Neural-network predictions for materials that may not exist (not first-principles results).

Crystal  Theory  Remark  Young modulus [GPa]
a-Si63H23C14 (ρ = 2.381 g/cm³)  ML-r2SCAN+rVV10  a learned potential made the glass  118
amorphous 66.7TiO2–33.3Al2O3 (mol%)  ML-r2SCAN+rVV10  a learned potential made the glass  144
a-Ag49S51  ML-r2SCAN+rVV10  a learned potential made the glass  37.1
amorphous Nb60Zr33Hf7 oxide  ML-r2SCAN+rVV10  a learned potential made the glass  93
amorphous Hf80H20 oxide  ML-r2SCAN+rVV10  a learned potential made the glass  142
a-Te0.49Y0.37Ta0.14O1.105N0.52  ML-r2SCAN+rVV10  a learned potential made the glass  76
amorphous 35.7ZnO–30.3MgO–25.9HfO2–8.1Ga2O3 (mol%)  ML-r2SCAN+rVV10  a learned potential made the glass  116
Ni38Co31B16Fe15 metallic glass  ML-r2SCAN  a learned potential made the glass; the modulus is about 15% above a fully relaxed glass's  149
amorphous Ga75Dy25 oxide  ML-r2SCAN+rVV10  a learned potential made the glass  109
Fe83P15Rh2 metallic glass  ML-r2SCAN  a learned potential made the glass; the modulus is about 15% above a fully relaxed glass's  145
amorphous 38Nb2O5–54WO3–8P2O5 (mol%)  ML-r2SCAN+rVV10  a learned potential made the glass  44.0
amorphous 53Al2O3–47In2O3 (mol%)  ML-r2SCAN+rVV10  a learned potential made the glass  125
Zr49Ti51 metallic glass  ML-r2SCAN  a learned potential made the glass; the modulus is about 15% above a fully relaxed glass's  70
amorphous 35.1Ta2O5–64.9BaO (mol%)  ML-r2SCAN+rVV10  a learned potential made the glass  54
amorphous 46Ta2O5–32In2O3–22Ga2O3 (mol%)  ML-r2SCAN+rVV10  a learned potential made the glass  99
amorphous 77Y2O3–23HfO2 (mol%)  ML-r2SCAN+rVV10  a learned potential made the glass  117
amorphous La89Al11 oxynitride with 15% N  ML-r2SCAN+rVV10  a learned potential made the glass  77
amorphous Ni85Hf15 oxide  ML-r2SCAN+rVV10  a learned potential made the glass  113
amorphous Ti89Zr11 oxide  ML-r2SCAN+rVV10  a learned potential made the glass  127
a-Ge18Te3Se61S18  ML-r2SCAN+rVV10  a learned potential made the glass  12.4
amorphous 69.3SiO2–24.8Al2O3–5.9Y2O3 (mol%)  ML-r2SCAN+rVV10  a learned potential made the glass  87
amorphous Ge25Sb20Zn55  ML-r2SCAN+rVV10  a learned potential made the glass  56
amorphous Zn45Ga37Co18 oxide  ML-r2SCAN+rVV10  a learned potential made the glass  96
amorphous 42.6SiO2–40.4HfO2–9.3Nb2O5–7.7ZrO2 (mol%)  ML-r2SCAN+rVV10  a learned potential made the glass  87
amorphous 58TeO2–23.5Nb2O5–18.5TiO2 (mol%)  ML-r2SCAN+rVV10  a learned potential made the glass  61
amorphous In49Hf30Sn21 oxide  ML-r2SCAN+rVV10  a learned potential made the glass  121
amorphous In80Si14Sn6 oxide  ML-r2SCAN+rVV10  a learned potential made the glass  103
amorphous 86HfO2–7.5Nb2O5–6.5SiO2 (mol%)  ML-r2SCAN+rVV10  a learned potential made the glass  134
P36Fe33Mo11Nb20 metallic glass  ML-r2SCAN  a learned potential made the glass; the modulus is about 15% above a fully relaxed glass's  161
a-Ge8Se84S8  ML-r2SCAN+rVV10  a learned potential made the glass  11.7
Fe82P6Nb8Co4 metallic glass  ML-r2SCAN  a learned potential made the glass; the modulus is about 15% above a fully relaxed glass's  145
amorphous 67ZnO–33SiO2 (mol%)  ML-r2SCAN+rVV10  a learned potential made the glass  81